BGO (bismuth germanate), point defect Al_{Ge}, at the allowed chemical potentials that minimize its formation energy by ML-r2SCAN with HSE06 band edges (remark: further charges may be stable) -> defect formation enthalpy with the Fermi energy at midgap -0.22 eV
IrF3 (R-3c), F vacancy, in the growth that favours it most by ML-r2SCAN with HSE06 band edges (remark: further charges may be stable) -> defect formation enthalpy with the Fermi energy at midgap 1.99 eV
Ga2AlCrS6 (C2/c), point defect Al_{i}, at the allowed chemical potentials that minimize its formation energy by ML-r2SCAN+rVV10 with HSE06 band edges (remark: further charges may be stable) -> defect formation enthalpy with the Fermi energy at midgap 1.81 eV
HfP2Se6 (R-3m), point defect Hf_{P}, at the allowed chemical potentials that minimize its formation energy by ML-r2SCAN+rVV10 with HSE06 band edges (remark: further charges may be stable) -> defect formation enthalpy with the Fermi energy at midgap 1.09 eV
GaSe (gallium selenide) (R3m), point defect N_{Se}, at the allowed chemical potentials that minimize its formation energy by ML-r2SCAN+rVV10 with HSE06 band edges (remark: further charges may be stable) -> defect formation enthalpy with the Fermi energy at midgap 1.37 eV
BiSb7Se12 (C2/m), point defect Pb_{Bi}, at the allowed chemical potentials that minimize its formation energy by ML-r2SCAN+rVV10 with HSE06 band edges (remark: further charges may be stable) -> defect formation enthalpy with the Fermi energy at midgap -0.18 eV
LuRhWO6 (R-3), point defect La_{Lu}, at the allowed chemical potentials that minimize its formation energy by ML-r2SCAN with HSE06 band edges (remark: further charges may be stable) -> defect formation enthalpy with the Fermi energy at midgap 0.57 eV
ordered Sn0.125Ge0.875Te (R3m), point defect Sb_{Ge}, at the allowed chemical potentials that minimize its formation energy by ML-r2SCAN+rVV10 with HSE06 band edges (remark: further charges may be stable) -> defect formation enthalpy with the Fermi energy at midgap 0.58 eV
Cu2Al2O5 (Ima2), point defect V_{O}, at the allowed chemical potentials that minimize its formation energy by ML-r2SCAN with HSE06 band edges (remark: further charges may be stable) -> defect formation enthalpy with the Fermi energy at midgap 1.77 eV
InMo3Re3Te6Se2 (R3), interstitial H by an ML model of the study of a defect (r2SCAN+rVV10, against HSE06's band edges) (remark: further charges may be stable) -> ΔEf of the defect at midgap under optimal growth conditions for its formation 1.34 eV
NiSi3P4 (Cm), point defect Zn_{Si} by an ML model of the study of a defect (r2SCAN, against HSE06's band edges) (remark: further charges may be stable) -> ΔEf of the defect at midgap under optimal growth conditions for its formation 0.97 eV
Si19Te8 (R3c), point defect In_{Si} by an ML model of the study of a defect (r2SCAN, against HSE06's band edges) (remark: further charges may be stable) -> ΔEf of the defect at midgap under optimal growth conditions for its formation 0.98 eV